compound, symmetry, method, result
AuInSn, F-43m, ML-DFT-r2SCAN, plasma frequency 6.75 eV
Ni3Sn2Mo2P3, "Pmma, no. 51", ML-DFT-r2SCAN, plasma frequency 2.94 eV
Sc2GeAs, R3, ML-DFT-r2SCAN, plasma frequency 2.49 eV
Ba4SrCa4, C2/m, ML-DFT-r2SCAN, plasma frequency 1.53 eV
Mg3Si4NiPt, "C2/m, no. 12", ML-DFT-r2SCAN, plasma frequency 4.57 eV
Ca3RuN3, Cmcm, "ML-r2SCAN, from the Fermi surface", average plasma frequency ωp 0.90 eV
MgAl5Si, "R3m, no. 160", "ML-r2SCAN, from the Fermi surface", average plasma frequency ωp 8.67 eV
Ga3TaPd, "C2/m, no. 12", ML-DFT-r2SCAN, plasma frequency 3.71 eV
V15MoCr4, "P4/mmm, no. 123", ML-DFT-r2SCAN, plasma frequency 5.18 eV
AlOs2Si2, "Pbcm, no. 57", ML-DFT-r2SCAN, plasma frequency 3.29 eV
Mg4Ni2RuC4N, "I-42m, no. 121", ML-DFT-r2SCAN, plasma frequency 2.91 eV
BaAl2H2, "P-3m1, no. 164", ML-DFT-r2SCAN, plasma frequency 1.04 eV
Sc4In2Ga3Sn2, Pmm2, ML-DFT-r2SCAN, plasma frequency 3.59 eV
Zn2GaAl, "C2/m, no. 12", ML-DFT-r2SCAN, ħω_p (r²SCAN) 9.69 eV
HfTa2TiNb4, "Amm2, no. 38", ML-DFT-r2SCAN, plasma frequency 5.42 eV
Ca2ZnGa3SnPt3, "P-4m2, no. 115", ML-DFT-r2SCAN, plasma frequency 5.16 eV
Ca2MoPd12W, "P-1, no. 2", ML-DFT-r2SCAN, plasma frequency 2.57 eV
Sc3ZrCu2, "P4mm, no. 99", ML-DFT-r2SCAN, plasma frequency 3.13 eV
Ca4La4Mg7Ga, P-1, ML-DFT-r2SCAN, plasma frequency 1.92 eV
Cs18O4Te3, "P2_1/m, no. 11", ML-r2SCAN+U, plasma frequency 0.82 eV
ScTl2In2P2, C2221, ML-DFT-r2SCAN, plasma frequency 3.63 eV
FeNiPtCu, Pmmm, ML-DFT-r2SCAN, plasma frequency 5.78 eV
La2Pt2Zn, C2/c, ML-DFT-r2SCAN, plasma frequency 2.75 eV
NaInBi, "Cmcm, no. 63", ML-r2SCAN+rVV10, plasma frequency 4.03 eV
Th6Mn3InNi4Ir4, "P4/mmm, no. 123", ML-DFT-r2SCAN, plasma frequency 2.34 eV
Cr2MnSnN, "P4/mmm, no. 123", ML-DFT-r2SCAN, plasma frequency 2.97 eV
Ca3ScPd4, "P1, no. 1", ML-DFT-r2SCAN, plasma frequency 3.77 eV
PrPtSn, "Pnma, no. 62", ML-DFT-r2SCAN, plasma frequency 3.44 eV
Ba9Ra6Ga2Ir3F10, Pc, ML-r2SCAN+rVV10, plasma frequency 1.05 eV
Al3SnN, "Pm-3m, no. 221", ML-DFT-r2SCAN, ħω_p (r²SCAN) 6.04 eV
La28Zn8Fe4Co7, "P2_1/m, no. 11", ML-DFT-r2SCAN, plasma frequency 1.42 eV
Li2PtAl2, R-3m, ML-DFT-r2SCAN, plasma frequency 6.10 eV